Estimates, from a fitted model

# ML-estimated Young modulus [gigapascals]; ML-estimated volume per atom [Å³]
NSnZr<sub>2</sub>, 190 17.10
Fm-3m Nb<sub>0.8</sub>Ta<sub>0.2</sub>C, 480 11.00
I4/mcm Ca<sub>5</sub>La<sub>3</sub>, 25 41.5
Ni<sub>6</sub>Ti<sub>7</sub>, 120 13.79
BaCo<sub>3</sub>O<sub>12</sub>Ti<sub>4</sub>, 200 10.97
Co<sub>7</sub>Pt, 230 11.72
RhSbTi, 150 18.61
Sc2Fe17, 180 12.84